Rough figures, taken from calculations and perturbed at random

α-Al2O3, complex formed by substitutional Y on the Al site and substitutional Y on the Al site
functional: approximate DFT-HSE06
(+/0) thermodynamic transition level below the conduction band edge: 7.6 eV

monoclinic HfO2 (P21/c), Nb on Hf's site next to Si on Hf's site
functional: approximate DFT-HSE06
(0/-) thermodynamic transition level below the conduction band edge: 0.61 eV